ML-r2SCAN with HSE06's shift predicts that amorphous 51.4La2O3–22Y2O3–10.1Sc2O3–16.5HfO2 (mol%) (remark: a learned potential made the glass; this method failed a lab check) has a predicted Tauc gap of 5.16 eV.
ML-DD-r2SCANH with spin-orbit coupling gives Ag2TiTeO6 [#34] a predicted band gap of 3.09 eV.